Surrogate-model predictions

1. bixbyite indium(III) oxide, (Ni_i–Mo_In) defect complex: ML-predicted HSE (remark: shallow levels aren't counted) transition level above valence band (+2/+1) 2.19 eV
2. rhombohedral LAO in #167, Ni hopping between interstitial positions, net charge 0: ML-r²SCAN migration barrier 1.21 eV
3. cuprite copper(I) oxide, (Li_Cu–Fe_Cu) defect complex: estimated HSE binding energy (positive if they attract) (Fermi level at the conduction band's bottom) 0.02 eV
4. C in Fd-3m, Mn on C's site next to Ti on C's site: ML-HSE (remark: shallow levels aren't counted) transition level above valence band (-1/-2) 5.22 eV
5. wurtzite aluminum nitride in #186, (Ge_Al–As_Al) defect complex: ML-HSE binding energy (positive if they attract) (As_Al(0) + Ge_Al(+1) → As_Al–Ge_Al(+1)) 0.15 eV
6. 3C-SiC in F-43m, Al on Si's site next to Be on C's site: surrogate HSE (remark: shallow levels aren't counted) transition level above valence band (-1/-2) 1.77 eV
7. bromellite (beryllia), (Sc_Be–C_Be) defect complex: ML-HSE (remark: shallow levels aren't counted) transition level above valence band (-1/-3) 7.65 eV
8. rutile SnO2 in P42/mnm, Sb on Sn's site next to Zr on Sn's site: ML-predicted HSE binding energy (positive if they attract) (between neutral defects) 0.08 eV
9. BN in F-43m, Li on B's site next to Na on B's site: ML-estimated HSE (remark: shallow levels aren't counted) transition level above valence band (-1/-2) 2.25 eV
10. monoclinic IGZO in #10, (V_Ga–La_Zn) defect complex, modeled as an ordered alloy: ML-estimated HSE (remark: shallow levels aren't counted) transition level below conduction band (+1/-1) 1.55 eV
11. monoclinic hafnia in #14, (O_i–Mg_Hf) defect complex: estimated HSE binding energy (positive if they attract) (between neutral defects) 1.41 eV
12. zinc-blende cadmium telluride in #216, V_Cd-mediated Mo_Cd diffusion, doubly negative: estimated HSE migration barrier 1.42 eV